Values estimated by a neural network for possibly hypothetical materials (not calculations).

[ML-r²SCANh] Na2GeSeS2 (Cmc21): volume = 25.2 Å3/atom